Within ML-r2SCAN, monoclinic Gd2TaO5 in Cm is found to have a hole effective mass of 2.57 mₑ.
hexagonal BeAl12O19 in P63/mmc was studied in ML-r2SCAN, where its hole effective mass equals 3.3 mₑ.
Within ML-r2SCAN, triclinic SrNd2Ga2O7 in P1 is found to have a hole effective mass of 2.37 mₑ.
Within ML-r2SCAN, orthorhombic Si5O4N4 in Aea2 is found to have a hole effective mass of 2.30 mₑ.